Machine-learning estimates, not calculations

wurtzite AlN (P63mc), C on Al's site next to In on Al's site
functional: surrogate HSE06 hybrid DFT
E_bind ((C_Al–In_Al)[-] formed from C_Al[-] + In_Al[0], positive if bound): 0.48 eV

tungstenite (S2W) (P6_3/mmc), C–C defect pair (C_S–C_S)
functional: ML-HSE06 hybrid DFT
E_bind (E_F at the CBM, positive if bound): 0.02 eV

wurtzite GaN (P6_3mc), vanadium interstitial defect neighboring substitutional S on the N site
functional: ML-HSE06 hybrid DFT
E_bind ((S_N–vanadium_i)[+] formed from S_N[+] + vanadium_i[0], positive if bound): 0.13 eV

4H-CSi, Ni–B defect pair (Ni_i–B_Si)
functional: ML-HSE06 hybrid DFT
E_bind (neutral pair from neutral constituents, positive if bound): 2.33 eV

alpha-quartz SiO2 (P3221), C on O's site next to interstitial Li
functional: ML-HSE06 hybrid DFT
E_bind (E_F at the VBM, positive if bound): -1.64 eV

hexagonal La2O3 (P-3m1), Ga–Ca defect pair (Ga_La–Ca_La)
functional: surrogate HSE06 hybrid DFT
E_bind ((Ca_La–Ga_La)[+] formed from Ca_La[0] + Ga_La[+], positive if bound): 0.5 eV

theta-Al2O3 (C2/m), vacancy–Sc defect pair (V_Al–Sc_Al)
functional: surrogate HSE06 hybrid DFT
E_bind ((Sc_Al–V_Al)[+] formed from Sc_Al[0] + V_Al[+], positive if bound): -0.13 eV

beta-Ga2O3 (C2/m), Na–Li defect pair (Na_Ga–Li_Ga)
functional: ML-HSE06 hybrid DFT
E_bind ((Li_Ga–Na_Ga)[-] formed from Li_Ga[0] + Na_Ga[-], positive if bound): 1.7 eV